Surrogate-model predictions

Calculations on the interface between Pb (111) and YB-terminated YB₂ (112̄1) with estimated r2SCAN+rVV10 (remark: this method has passed no lab check, and failed one on pairs that react) yield a reversible work per unit area to separate the interface into two free surfaces of 1.32 J m-2.
Calculations on Pnma PdGe(101) on Im-3m Li(100) with estimated r2SCAN+rVV10 yield a work per unit area to separate the interface into two free surfaces of 2.06 J m-2.
With estimated r2SCAN+rVV10, we obtain for TaRu (101) [P4/mmm]/NiAl (110) [Pm3̄m] a work per unit area to separate the interface into two free surfaces of 4.19 J m-2.
Calculations on ScRh₃ (111) [Pm3̄m]/SrMg₂Bi₂ (101̄1) [P3̄m1] with estimated r2SCAN+rVV10 (remark: this method failed a lab check: work of separation) yield a work per unit area to separate the interface into two free surfaces of 1.77 J m-2.
Calculations on NdTe (100) [Fm3̄m]/Ni (111) [Fm3̄m] with estimated r2SCAN+rVV10 yield a work per unit area to separate the interface into two free surfaces of 2.29 J m-2.
Calculations on F-43m NiMnSb(111) on Pm-3n Nb3Ge(111) with estimated r2SCAN+rVV10 yield a work per unit area to separate the interface into two free surfaces of 3.68 J m-2.
Calculations on Sc₅Si₃ (101̄0) [P6₃/mcm]/CaNb₂O₆ (100) [Pbcn] with estimated r2SCAN+rVV10 (remark: this method failed a lab check: work of separation) yield a work per unit area to separate the interface into two free surfaces of 1.64 J m-2.
With estimated r2SCAN+rVV10, we obtain for Hf₅Te₄ (110) [I4/m]/Nb₃Sn (100) [Pm3̄n] a work per unit area to separate the interface into two free surfaces of 1.86 J m-2.
With estimated r2SCAN+rVV10, we obtain for CaMgC₂O₆ (101̄4) [R3̄]/Li₃Sb (111) [Fm3̄m] a work per unit area to separate the interface into two free surfaces of 0.85 J m-2.
With estimated r2SCAN+rVV10, we obtain for V(110) on ZrN(110) (rock salt structure) (remark: this method has passed no lab check, and failed one on pairs that react) a reversible work per unit area to separate the interface into two free surfaces of 4.22 J m-2.
With estimated r2SCAN+rVV10, we obtain for P4/mmm FeNi(101) on Fddd RuAl2(111) (remark: this method failed a lab check: work of separation) a work per unit area to separate the interface into two free surfaces of 3.11 J m-2.
Calculations on KAs (001) [P2₁2₁2₁]/SnSe₂ (0001) [P3̄m1] with estimated r2SCAN+rVV10 yield a work per unit area to separate the interface into two free surfaces of 0.59 J m-2.
With estimated r2SCAN+rVV10, we obtain for Fe₄N (111) [Pm3̄m]/Cu₃Al (100) [Pmmn] a work per unit area to separate the interface into two free surfaces of 3.95 J m-2.
Calculations on the interface between Ni (111) and PbO (001) with estimated r2SCAN+rVV10 (remark: this method failed a lab check: a work of adhesion's change between two substrates) yield a reversible work per unit area to separate the interface into two free surfaces of 1.13 J m-2.
With estimated r2SCAN+rVV10, we obtain for Rh₂P (100) [Fm3̄m]/LiPd (0001) [P6̄m2] a work per unit area to separate the interface into two free surfaces of 3.07 J m-2.
Calculations on Ni₂Ge (001) [Pnma]/LaNi₂ (100) [Fd3̄m] with estimated r2SCAN+rVV10 yield a work per unit area to separate the interface into two free surfaces of 3.46 J m-2.